Estimates for ideal, clean interfaces

- YbHg(111)/strontium metaantimonate (11-20): estimated r2SCAN+rVV10 (remark: this method failed a lab check: work of separation) work of separation 2.73 J/m²
- P63/mmc Ru(10-10) on Fm-3m Au(111): estimated r2SCAN+rVV10 work of separation 3.34 J/m²
- trivanadium silicide (100)/ScAlCO(01-12): estimated r2SCAN+rVV10 (remark: this method failed a lab check: work of separation) work of separation 2.05 J/m²
- chromium tetraboride (001)/bismuth oxytelluride (112): estimated r2SCAN+rVV10 (remark: this method failed a lab check: work of separation) work of separation 1.34 J/m²
- Pm-3m HfRu(110) on P63/mmc MoSe2(0001): estimated r2SCAN+rVV10 (remark: this method failed a lab check: work of separation) work of separation 1.36 J/m²
- P4/n SrBr2(001) on P4/nmm BaHfN2(001): estimated r2SCAN+rVV10 work of separation 0.31 J/m²
- Fm-3m ZrN(100) on P-31m Ta2N(10-10): estimated r2SCAN+rVV10 work of separation 2.95 J/m²
- rhodium(100)/zinc-blende boron nitride (110): estimated r2SCAN+rVV10 (remark: this method failed a lab check: work of separation) work of separation 2.34 J/m²
- Sr<sub>3</sub>SnO(100)/VIr<sub>3</sub>(100): estimated r2SCAN+rVV10 work of separation 2.8 J/m²
- scandium antimonide (100)/praseodymium hexaboride (111): estimated r2SCAN+rVV10 work of separation 1.02 J/m²
- strontium pyroniobate (010)/rubidium hexachloroplatinate (110): estimated r2SCAN+rVV10 work of separation 0.24 J/m²
- platinum(111)/molybdenum disilicide-type molybdenum disilicide (110): estimated r2SCAN+rVV10 (remark: this method has passed no lab check, and failed one on pairs that react) work of separation 4.23 J/m²
- LuRh<sub>2</sub>(110)/dysprosium oxide (110): estimated r2SCAN+rVV10 (remark: this method failed a lab check: work of separation) work of separation 1.91 J/m²
- zirconium disilicide (021)/triiron aluminide (110): estimated r2SCAN+rVV10 work of separation 3.27 J/m²
- La<sub>10</sub>Si<sub>8</sub>O<sub>3</sub>(10-10)/nickel monoboride (010): estimated r2SCAN+rVV10 work of separation 2.27 J/m²
- zirconium(10-10)/TaNi<sub>2</sub>(001): estimated r2SCAN+rVV10 work of separation 4.37 J/m²